Rough figures, taken from calculations and perturbed at random

approximate HSE06 predicts that S_O-W_Hf in m-HfO₂ (remark: a level of S_O–W_Hf may be missing) has an E_bind ((S_O-W_Hf)′ formed from S_O× + W_Hf′, positive means attraction) of 1.37 eV.
approximate HSE06 gives the P–vacancy pair moving on the Si sublattice in 4H-SiC (q = +1) (remark: The program warned of excitonic_instability at the lowest form or on the highest hop, so an electronic state may not be the lowest; At the highest saddle the closed shell isn't the lowest electronic state; If the spin changes on the way, to 2 unpaired electrons, the barrier in r2SCAN could be as low as 5.53 eV; If the spin changes on the way, to 2 unpaired electrons, the barrier in HSE06 could be as low as 6.24 eV) a migration energy for two-dimensional diffusion in the (0 0 1) plane of 6.28 eV.
approximate HSE06 gives Cl_O-Oᵢ in m-ZrO₂ (remark: Cl_O–O_i(+5) has rearranged away from the named sites; the host may rearrange around Cl_O–O_i(+5); Cl_O–O_i(+5) may not be converged; Cl_O–O_i(+3) has rearranged away from the named sites) a (+5/+3) level relative to the valence band maximum of -0.13 eV.
approximate HSE06 gives C on As's site next to Te on As's site in zinc-blende AlAs (F-43m) an E_bind ((C_As-Te_As)× formed from C_As′ + Te_As•, positive means attraction) of 0.46 eV.
approximate HSE06 predicts that Mn_Ga-P_N in GaN has an E_bind ((Mn_Ga-P_N)× formed from Mn_Ga× + P_N×, positive means attraction) of 1.03 eV.
approximate HSE06 gives C_S-Re_W in tungstenite (WS₂) (P6₃/mmc) (remark: the donor level of Re_W is probably too deep) an E_bind ((C_S-Re_W)× formed from C_S′ + Re_W•, positive means attraction) of 0.98 eV.
approximate HSE06 predicts that Si_Al-Vac_N in AlN has an E_bind ((Si_Al-Vac_N)′′′ formed from Si_Al′ + Vac_N′′, positive means attraction) of 2.59 eV.
approximate r2SCAN gives interstitial Br diffusion in hexagonal La₂O₃ (q = +1) a migration energy for two-dimensional diffusion in the (0 0 1) plane of 2.53 eV.
approximate r2SCAN gives interstitial S diffusion in ordered crystalline InGaZnO₄ (q = 0) a migration energy along [0 1 0] of 0.39 eV.
approximate HSE06 predicts that Hᵢ-Oᵢ in monoclinic Ga₂O₃ has an E_bind ((Hᵢ-Oᵢ)•• formed from Hᵢ• + Oᵢ•, positive means attraction) of -0.54 eV.
approximate HSE06 predicts that Cᵢ-Nᵢ in Si has a (0/-1) level relative to the valence band maximum of 0.57 eV.
approximate HSE06 gives Al on C's site next to Sn on C's site in C (Fd-3m) an E_bind (neutral pair from neutral constituents, positive means attraction) of 0.64 eV.